Machine-learning estimates, not calculations

| Crystal | Method | Remark | Separation work [J m⁻²] |
|---|---|---|---|
| P6/mmm BaAg5(10-10) on I4/mmm TaNi2(112) | ML-estimated r2SCAN+rVV10 | - | 2.64 |
| cubic YSe (100) on a cubic TiCoSb (110) substrate | ML-estimated r2SCAN+rVV10 | this method failed a lab check: work of separation | 1.82 |
| hexagonal NbSi2 (10-11) on a cubic GaN (110) substrate | ML-estimated r2SCAN+rVV10 | this method failed a lab check: work of separation | 2.52 |
| hexagonal TaS2 (0001) on an orthorhombic Cu3Ge (001) substrate | ML-estimated r2SCAN+rVV10 | - | 1.14 |